compound & functional & remark & predicted Tauc optical gap [eV] \\
\hline
amorphous Ti63Si20Y10B7 oxide & ML-r2SCAN with HSE06's shift & a learned potential made the glass; this method failed a lab check & 4.2 \\
amorphous Al–Si–Hf–O–N (16.2 at.% Al, 13.1 at.% Si, 9.3 at.% Hf, 46.1 at.% O and 15.4 at.% N) & ML-r2SCAN with HSE06's shift & a learned potential made the glass; this method failed a lab check & 4.6 \\